Machine-learning estimates, not calculations

formula  method  remark  interfacial work of separation [J m⁻²]
P-42₁c Pd₄S (110) with a P-3m1 Ag₂F (10-10) overlayer  ML-estimated r²SCAN+rVV10  -  2
P6/mmm YCo₅ (10-10) with an I4/mmm Pt₂Si (101) overlayer  ML-estimated r²SCAN+rVV10  -  3.3
Pm-3m TbHg(110) on Pnma YF3(010)  ML-estimated r²SCAN+rVV10  this method failed a lab check: work of separation  0.7
P4/nmm HfSiS (001) with a Pnma ZrGe (110) overlayer  ML-estimated r²SCAN+rVV10  -  0.8
Fm-3m PaN(100) on I4/mcm Mo2B(001)  ML-estimated r²SCAN+rVV10  -  3.5
Pnma Sb₂Se₃ (100) with a Fddd Sc₂Te₃ (001) overlayer  ML-estimated r²SCAN+rVV10  -  0.4
I4₁/amd TbVO₄ (110) with a Fm-3m ThGe (100) overlayer  ML-estimated r²SCAN+rVV10  this method failed a lab check: work of separation  1.3
Fm-3m PbS(110) on P42/mnm RuIn3(101)  ML-estimated r²SCAN+rVV10  -  1.1
Cmcm Fe₃Al₂Si₄ (001) with a Fm-3m DyH₂ (111) overlayer  ML-estimated r²SCAN+rVV10  -  2.5
R-3m CsICl₂ (01-12) with a Pna2₁ MgGeN₂ (100) overlayer  ML-estimated r²SCAN+rVV10  -  0.5
I-42d AgGaS2(110) on R-3m CuCrO2(1-102)  ML-estimated r²SCAN+rVV10  -  0.8
Pm-3m MgAu(110) on Pnma SrCaSi(100)  ML-estimated r²SCAN+rVV10  this method failed a lab check: work of separation  1.1
I4₁/amd TiO₂ (112) with a Pm-3m PrCd (100) overlayer  ML-estimated r²SCAN+rVV10  this method failed a lab check: work of separation  2.4
I4/mmm NbGa3(112) on P3121 AlPO4(10-10)  ML-estimated r²SCAN+rVV10  this method failed a lab check: work of separation  0.6
R-3 CaSnO₃ (0001) with a Fd-3m YIr₂ (111) overlayer  ML-estimated r²SCAN+rVV10  this method failed a lab check: work of separation  2.2
Cmcm Nb₂B₃ (010) with a Fm-3m NbC (100) overlayer  ML-estimated r²SCAN+rVV10  -  5.4